Estimates for ideal, clean interfaces

Pmmn CuTe(001) on P63/mmc RhTe(10-11)
functional: ML-r²SCAN+rVV10
work of separation per unit area: 0.9 J/m²

Pm-3m PrCd(110) on I4/mmm Gd2BiO2(101)
functional: ML-r²SCAN+rVV10
work of separation per unit area: 1.6 J/m²

CaI2(0001) with a LuS(100) overlayer
functional: ML-r²SCAN+rVV10
remark: this method failed a lab check: work of separation
work of separation per unit area: 0.4 J/m²

SrSi6N8(010) with an InBO3(10-14) overlayer
functional: ML-r²SCAN+rVV10
work of separation per unit area: 2.5 J/m²